According to ML-DFT-r2SCAN, KLi₃NbAg₃O₆ [Cmc2₁, #36] has a hole density of states mass of 4.1 m_e. At the ML-DFT-r2SCAN level, MnRhIn₄ intermetallic [C2/m, #12] shows a formation energy with spin-orbit coupling of -0.22 eV/atom.